At the ML-r2SCAN+rVV10 with HSE06 band edges level, PdTe$_{2}$/1L-SnS (remark: this method failed a lab check) shows an n-type barrier height of 1.31 eV. At the ML-r2SCAN+rVV10 with HSE06 band edges level, Co (0001)/1L-arsenene (remark: this method failed a lab check) shows an n-type barrier height of 0.74 eV. At the ML-r2SCAN+rVV10 with HSE06 band edges level, RhTe$_{2}$/1L-BiOI (remark: this method failed a lab check) shows an n-type barrier height of 0.19 eV. According to ML-r2SCAN+rVV10 with HSE06 band edges, monolayer GeSe on Ti(10-10) (remark: this method failed a lab check) has an n-type barrier height of 0.92 eV. At the ML-r2SCAN+rVV10 with HSE06 band edges level, Ti (10$\bar{1}$1)/1L-ZrSe$_{3}$ (remark: this method failed a lab check) shows an n-type barrier height of 0.06 eV. At the ML-r2SCAN+rVV10 with HSE06 band edges level, 1T-TaSe$_{2}$/1L-PdSe$_{2}$ (remark: this method failed a lab check) shows an n-type barrier height of 1.29 eV. At the ML-r2SCAN+rVV10 with HSE06 band edges level, monolayer SnS2 on PtTe (remark: this method failed a lab check) shows an n-type barrier height of 0.26 eV. At the ML-r2SCAN+rVV10 with HSE06 band edges level, PtTe/1L-antimonene (remark: this method failed a lab check) shows an n-type barrier height of 1.11 eV. According to ML-r2SCAN+rVV10 with HSE06 band edges, monolayer SnS on Cu3Au(111) (remark: this method failed a lab check) has an n-type barrier height of 1.00 eV. At the ML-r2SCAN+rVV10 with HSE06 band edges level, Au (111)/1L-PtS$_{2}$ (remark: this method failed a lab check) shows an n-type barrier height of 0.85 eV. According to ML-r2SCAN+rVV10 with HSE06 band edges, Ag (111)/1L-HfS$_{2}$ (remark: this method failed a lab check) has an n-type barrier height of 0.24 eV. According to ML-r2SCAN+rVV10 with HSE06 band edges, RhTe$_{2}$/1L-WSSe (Se side down) (remark: this method failed a lab check) has an n-type barrier height of 1.48 eV. According to ML-r2SCAN+rVV10 with HSE06 band edges, HfN (100)/1L-WSe$_{2}$ (remark: this method failed a lab check) has an n-type barrier height of 0.42 eV. According to ML-r2SCAN+rVV10 with HSE06 band edges, monolayer GaSe on Ru(0001) (remark: this method failed a lab check) has an n-type barrier height of 0.90 eV. At the ML-r2SCAN+rVV10 with HSE06 band edges level, monolayer WSSe (S side down) on Cu3Au(111) (remark: this method failed a lab check) shows an n-type barrier height of 0.47 eV. At the ML-r2SCAN+rVV10 with HSE06 band edges level, Fe (100)/1L-GaSe (remark: this method failed a lab check) shows an n-type barrier height of 0.99 eV. At the ML-r2SCAN+rVV10 with HSE06 band edges level, Sn (101)/1L-PtTe$_{2}$ (remark: this method failed a lab check) shows an n-type barrier height of 0.70 eV. At the ML-r2SCAN+rVV10 with HSE06 band edges level, CuZn (110)/1L-WSi$_{2}$N$_{4}$ (remark: this method failed a lab check) shows an n-type barrier height of 1.49 eV. According to ML-r2SCAN+rVV10 with HSE06 band edges, HfN (100)/1L-TiS$_{3}$ (remark: this method failed a lab check) has an n-type barrier height of 0.07 eV. According to ML-r2SCAN+rVV10 with HSE06 band edges, Ru (0001)/1L-PdSe$_{2}$ (remark: this method failed a lab check) has an n-type barrier height of 1.07 eV. At the ML-r2SCAN+rVV10 with HSE06 band edges level, monolayer Bi2Se3 on Ir(111) (remark: this method failed a lab check) shows an n-type barrier height of -0.64 eV. At the ML-r2SCAN+rVV10 with HSE06 band edges level, Ta (110)/1L-BiOBr (remark: this method failed a lab check) shows an n-type barrier height of -0.63 eV. At the ML-r2SCAN+rVV10 with HSE06 band edges level, Ta$_{2}$Se/1L-α-In$_{2}$Se$_{3}$ (octahedral In down) (remark: this method failed a lab check) shows an n-type barrier height of -0.44 eV. At the ML-r2SCAN+rVV10 with HSE06 band edges level, ZrTe$_{2}$/1L-GaSe (remark: this method failed a lab check) shows an n-type barrier height of 1.62 eV.